Properties predicted by machine learning for known or invented materials (not calculations):

crystal  space group  case  method  remark  (+/0) CTL above the VBM [eV]
PbZrO3  Pbam  Nb on Zr's site  ML-HSE06  further charges may be stable  3.11
Bi₂Mg₄O₉  R-3c, No. 167  Bi self-interstitial (Biᵢ)  ML-HSE06  further charges may be stable  2.84
CaGeO₄  P1, No. 1  vacancy on the O sublattice (VO)  ML-r2SCAN with HSE06 band edges  further charges may be stable  1.17
strontium selenide  Fm-3m, No. 225  F substitutional on Se (FSe)  ML-DD-RSH-CAM  further charges may be stable  3.49
Ca₂TcSnO₆  P2₁/c, No. 14  Tc antisite on the Ca site (TcCa)  ML-r2SCAN with HSE06 band edges  further charges may be stable  2.15
HZO  P2₁, No. 4  N substitutional on O (NO)  ML-HSE06  further charges may be stable  1.82
BeZn₄Se₅  I-4m2, No. 119  Al substitutional on Be (AlBe)  ML-r2SCAN with HSE06 band edges  further charges may be stable  2.73
LiPrS₂  P2₁/c, No. 14  Li self-interstitial (Liᵢ)  ML-DD-RSH-CAM  further charges may be stable; 4f levels left out  2.95
Cd₄Te₃Se  P-43m, No. 215  F substitutional on Te (FTe)  ML-HSE06  further charges may be stable  1.42
rubidium ferrite  Pbca, No. 61  vacancy on the O sublattice (VO)  ML-DD-RSH-CAM  further charges may be stable  3.46
Zn₄V₂O₉  P2₁, No. 4  F substitutional on O (F(O))  ML-r2SCAN with HSE06 band edges  further charges may be stable  2.90
AgCu2AsS4  I-42m  Sr on Ag's site  ML-r2SCAN with HSE06 band edges  further charges may be stable  1.13